Estimates, from a fitted model

compound | ML-estimated electron work function [eV]
YbMn6 = 3.61
La0.74Ca0.26B6.09 = 2.63
CsZnLuO3 = 3.44
La0.9W0.1B5.86 = 2.79
TlBi0.74Sb0.26Te2 = 4.76
TlBi0.61Sb0.39Te2 = 4.75
Cs4SnS4 = 3.46
Cl7Hg2K3 = 4.73
NdLiGe = 3.05
NaTb = 2.63
TiGe = 4.20
STe2 = 4.98
CsNi2As2 = 1.29
As2SnSe4 = 5.34
CH6NSiBr3 = 4.80
La0.68Sr0.32B6 = 2.55
BiSeCl (P63mc) = 5.32
ZnTe2 = 4.90
Sn0.9Au0.1 = 4.25
W0.3Mn0.7P = 4.77
LaIn2HSe2Br4 = 4.46
Ce2W = 2.88
CsNi2P2 = 1.29
CuBi2Se4 = 5.16